Note: every value here is a machine-learned estimate of the named method's result; none was calculated or measured. Some random noise has been added.

Q: What is the ML-HSE06 pair binding energy for neutral pair from neutral constituents (> 0 is attractive) for the vacancy–gold complex (VSi–AuGe) in zinc-blende SiGe (F-43m, cubic, alloy with ordered site occupancy)? A: about 1.2 eV.
With ML-HSE06, the pair stabilization energy (energy saved by combining two neutral defects into a neutral complex) for titanium at a site normally held by Mo with an empty Mo lattice site as its nearest neighbour in 1L-MoSe₂ is 0.5 eV.
Modelling one aluminum atom in place of a host Si atom sitting between the Sc film and the SiGe(110) surface (remark: an idealized interface) with ML-r2SCAN, one finds that the interface segregation energy (referenced to the dopant inside the semiconductor, negative if the best interface site attracts it) is -0.5 eV.
The entry for Bi on Ge's site next to O on Ge's site in diamond-cubic Ge (Fd-3m) records the ML-HSE06 binding energy (positive if they attract) (between neutral defects) as 1.5 eV.
Result for an interstitial sodium atom at the interface that Ge(111) forms with WC (remark: an idealized interface), ML-r2SCAN level, energy of segregation (dopant at the optimal interface site minus dopant in the semiconductor): 0.7 eV.
Within ML-r2SCAN, the work of separation (relaxed separated slabs minus the joined interface, per unit area, with the impurity on its preferred side) for an overlayer of Cu(111) on rock salt-structured ZrC(001) with nitrogen at a dose of 1.4e15 cm^-2 at the buried interface (remark: not checked against measurements) comes to 0.90 J/m^2.
Going by ML-r2SCAN, the work of separation after relaxation for Ni(111) deposited over 6.3 titanium atoms per square nanometre on Pt-terminated delafossite-structured PtCoO₂(0001) (remark: not checked against measurements) should be 3.36 J/m^2.
Based on ML-r2SCAN, the segregation energy per atom (most stable interface position minus a position inside the semiconductor) for an interstitial nitrogen atom at the Hf/Si(001) interface (remark: an idealized interface) is estimated at -2.19 eV.
Going by ML-HSE06, the E_bind (neutral pair from neutral constituents, positive = bound) for N on O's site next to interstitial Ru in anatase TiO2 (I41/amd) should be 3.4 eV.
Estimated binding energy (positive if they attract) (between neutral defects) for chlorine replacing nitrogen complexed with oxygen at an interstitial site in hexagonal boron nitride (ML-HSE06): 8.2 eV.
Within ML-r2SCAN, the interface segregation energy (lowest-energy interface site minus semiconductor bulk site) for a substitutional selenium atom at the junction of Tl and Si(001) (remark: an idealized interface) comes to -2.47 eV.
The table lists the ML-r2SCAN relaxed separation work for the Au(001)/Ru-terminated caesium chloride-structured RuSi(111) interface with 2.6 atoms/nm² of boron (remark: not checked against measurements) as 2.4 J/m^2.
Within ML-r2SCAN+rVV10, the work of separation for MoSi-terminated A15-structured Mo₃Si(001) coated with Cu(111), with nitrogen at 2/3 monolayer coverage at the boundary (remark: this method has passed no lab check, and failed one on pairs that react) comes to about 2.10 J/m^2.
ML-r2SCAN puts the segregation energy (final minus initial energy as the dopant leaves the semiconductor interior for the best interface site) for a single vanadium interstitial placed at the a-Zr₀.₇La₀.₃O₁.₈₅-on-Si(001) interface (remark: an idealized interface; a learned potential made the glass) at 0.22 eV.
For reference, the ML-r2SCAN segregation energy (final minus initial energy as the dopant leaves the semiconductor interior for the best interface site) for the boron interstitial located at the Si(111)/Zn boundary (remark: an idealized interface) is -2.59 eV.
The relaxed work of separation (cost per unit area of detaching the film, with the impurity on the more favourable face) obtained with ML-r2SCAN for an interface holding phosphorus at an areal density of 11.5 nm^-2 between Sc(0001) and ζ-Fe2N-structured W₂C(111) (remark: not checked against measurements) is about 1.4 J/m^2.
For the interfacial work of separation (both surfaces relaxed, impurity retained by the one that binds it more strongly) for Pb(111) bonded to scheelite-structured HfGeO₄(112) with oxygen impurities at 8.5e14 cm⁻² in between (remark: not checked against measurements), the ML-r2SCAN value is 0.7 J/m^2.
The ML-HSE06 functional places the binding energy Eb for neutral pair from neutral constituents (> 0 is attractive) for a defect pair of a P substitutional on Si and a Bi substitutional on Si in quartz (SiO2) (P3221, No. 154) at 3.4 eV.
